According to ML-r²SCAN and HSE06, Fr$_{2}$AmF$_{8}$ (space group P1) has a static permittivity of 6.8. According to ML-r²SCAN and r²SCAN+rVV10, Sr$_{7}$MgSb$_{8}$S$_{20}$ (space group P2$_{1}$/c) has a static permittivity of 25.8. According to ML-r²SCAN and HSE06, KLiNb$_{2}$O$_{4}$ (space group P4$_{1}$22) has a static permittivity of 12.3. At the ML-r²SCANh level, Sr3Bi2O6 (space group P-6m2) shows a static permittivity of 11.6. According to ML-r²SCAN+U, with HSE06's ε∞, BaZnSi$_{3}$O$_{8}$ (space group P$\bar{1}$) has a static permittivity of 7.0. At the ML-r²SCAN0 level, cubic ZrMo$_{2}$O$_{8}$ (space group P2$_{1}$3) shows a static permittivity of 10.6. At the ML-DFT-HSE06 level, YBi7Ti6O24 (space group P1) shows a static permittivity of 70. According to ML-r²SCAN+U, with HSE06's ε∞, CuAl$_{4}$O$_{7}$ (space group P3) has a static permittivity of 10.4. At the ML-r²SCAN+U and HSE06 level, WUF$_{6}$ (space group P$\bar{1}$) shows a static permittivity of 7.0. At the ML-r²SCAN+rVV10 and HSE06 level, Rb$_{3}$PuAgOsCl$_{12}$ (space group P2$_{1}$/c) shows a static permittivity of 6.8. At the ML-DFT-HSE06 level, LiGeLaTe$_{3}$ (space group P6$_{3}$) shows a static permittivity of 27.1. According to ML-r²SCAN+rVV10 and HSE06, GdF$_{4}$ (space group I4/mmm) has a static permittivity of 12.2. According to ML-r²SCANh, BaSrNBr (space group R3m) has a static permittivity of 17.1. According to ML-r²SCAN and r²SCAN+rVV10, Sb$_{2}$SiS$_{6}$ (space group C2) has a static permittivity of 15.6. According to ML-DFT-r2SCAN, BaLu(BO3)F2 (space group P-62c) has a static permittivity of 11.2. At the ML-r²SCAN and r²SCAN+rVV10 level, Cd$_{2}$SnSe$_{4}$ (space group Ama2) shows a static permittivity of 10.1. According to ML-r²SCANh, Ga21Fe3ReN25 (space group P21/c) has a static permittivity of 12.2. At the ML-r²SCAN, with HSE06's ε∞ level, TiGeWO6 (space group Cmmm) shows a static permittivity of 33.2. According to ML-r²SCAN+U and PBEsol+U, CoGa$_{4}$B$_{2}$O$_{10}$ (space group P2$_{1}$/c) has a static permittivity of 11.4. According to ML-DFT-r2SCAN, GaAl(PO4)2 (space group Pm) has a static permittivity of 5.29. According to ML-DFT-r2SCAN, C$_{5}$H$_{3}$Br$_{2}$N (space group C2/m) has a static permittivity of 4.28. At the ML-r²SCANh level, Sr3GdSb3SO15 (space group P-1) shows a static permittivity of 11.5. According to ML-r²SCAN+U and HSE06, Mn$_{2}$InGaSb$_{2}$O$_{12}$ (space group P4$_{2}$nm) has a static permittivity of 13.8. According to ML-DFT-r2SCAN, SmMoO$_{4}$I (space group C2/m) has a static permittivity of 10.7.